Surrogate-model predictions

At the ML-r²SCAN+rVV10 level, VN(100) on a SnO2(101) substrate (remark: this method failed a lab check: work of separation) shows a work of interfacial separation of 2 J/m^2.

At the ML-r²SCAN+rVV10 level, Pm-3m ScPt(110) on Fd-3m LaPt2(110) shows a work of interfacial separation of 2.6 J/m^2.

According to ML-r²SCAN+rVV10, the interface between Na(110) and Sr2TiO4(001) (remark: this method failed a lab check: a work of adhesion's change between two substrates) has a work of separation (WoS) of 0.5 J/m^2.

At the ML-r²SCAN+rVV10 level, Ti(10-10) on a ScPO4(110) substrate (remark: this method failed a lab check: work of separation) shows a work of interfacial separation of 2 J/m^2.

According to ML-r²SCAN+rVV10, Ag(111) on an Os(0001) substrate has a work of interfacial separation of 3.3 J/m^2.

At the ML-r²SCAN+rVV10 level, Pt(110) on a NiF2(100) substrate (remark: this method failed a lab check: work of separation) shows a work of interfacial separation of 0.7 J/m^2.

At the ML-r²SCAN+rVV10 level, CoSn2(110) on a TaRu(110) substrate shows a work of interfacial separation of 3.4 J/m^2.

At the ML-r²SCAN+rVV10 level, Au(100) on an Ag2F(10-10) substrate shows a work of interfacial separation of 1.8 J/m^2.

According to ML-r²SCAN+rVV10, the interface between Zn(0001) and SnO2(110) (remark: this method failed a lab check: a work of adhesion's change between two substrates) has a work of separation (WoS) of 1.2 J/m^2.

According to ML-r²SCAN+rVV10, P63/mmc Ta3AlC2(0001) on Pm-3m Ti3InN(111) has a work of interfacial separation of 5.4 J/m^2.

At the ML-r²SCAN+rVV10 level, YIr2(100) on a SiGe(110) substrate (remark: this method failed a lab check: work of separation) shows a work of interfacial separation of 3.4 J/m^2.

At the ML-r²SCAN+rVV10 level, V2GaC(0001) on a SiO2(001) [I-42d] substrate (remark: this method failed a lab check: work of separation) shows a work of interfacial separation of 2.9 J/m^2.

According to ML-r²SCAN+rVV10, CuAu(110) on a Mg3BN3(10-10) substrate (remark: this method failed a lab check: work of separation) has a work of interfacial separation of 1.5 J/m^2.

According to ML-r²SCAN+rVV10, NdTe(100) on a BeO(10-10) substrate (remark: this method failed a lab check: work of separation) has a work of interfacial separation of 0.9 J/m^2.

At the ML-r²SCAN+rVV10 level, Nb2GaC(0001) on a Be(0001) substrate shows a work of interfacial separation of 4.6 J/m^2.

According to ML-r²SCAN+rVV10, NbO(100) on a TaRu(111) substrate has a work of interfacial separation of 4.2 J/m^2.

At the ML-r²SCAN+rVV10 level, P-1 HfZrO4(001) [baddeleyite (001)] on Pna21 MgSiN2(010) shows a work of interfacial separation of 3.2 J/m^2.

At the ML-r²SCAN+rVV10 level, Pd2B(010) on a PdHg(101) substrate shows a work of interfacial separation of 2.7 J/m^2.

According to ML-r²SCAN+rVV10, FePt(001) on a PdHg(111) substrate has a work of interfacial separation of 3.5 J/m^2.

According to ML-r²SCAN+rVV10, LaSe(100) on a Hf2Si(101) substrate has a work of interfacial separation of 1.8 J/m^2.

According to ML-r²SCAN+rVV10, I-42m Cu2CdSiTe4(110) on F-43m TiPtGe(110) has a work of interfacial separation of 1.7 J/m^2.

At the ML-r²SCAN+rVV10 level, TiIr3(100) on a ThNiSn(110) substrate (remark: this method failed a lab check: work of separation) shows a work of interfacial separation of 4 J/m^2.